Estimated by a model fitted to DFT

- HfO2 [Pca21], interstitial Mn next to one F atom in place of a host O atom: ML-estimated HSE06 (remark: shallow levels aren't counted) transition level above valence band (+2/+1) 3.44 eV
- θ-Al2O3 [C2/m], single Hf atom replacing Al in the first coordination shell of interstitial Co: surrogate HSE06 (remark: shallow levels aren't counted) +2/+1 ionization level above the VBM 4.47 eV
- wurtzite GaN, As_N substitutional defect and one O atom in an interstitial position on neighbouring sites: ML-predicted HSE06 (remark: shallow levels aren't counted) thermodynamic charge transition level (0/-2) from the valence band 2.55 eV
- rutile SnO2 [P42/mnm], C_O-Mg_Sn complex: surrogate HSE06 (remark: shallow levels aren't counted) energy of the +4/+2 transition above the valence band top 1.58 eV
- alpha-quartz SiO2, substitutional Zr on the Si site as a nearest neighbour of a single Li atom replacing Si: surrogate HSE06 (remark: shallow levels aren't counted) E(+1/0) − E_VBM 1.57 eV
- tetragonal SrTiO3 [I4/mcm], Cl on the O sublattice directly beside substitutional As on the Sr site: surrogate HSE06 (remark: shallow levels aren't counted) E(0/-2) − E_VBM 3.3 eV
- w-AlN, Br on N's site next to Se on N's site: ML-estimated HSE06 (remark: shallow levels aren't counted) transition level above valence band (+1/0) 5.14 eV
- zinc-blende AlAs, nearest-neighbour pair of an interstitial Na atom and a vacant Al site: ML-predicted HSE06 (remark: shallow levels aren't counted) location of ε(0/-1) above the valence band edge 0.59 eV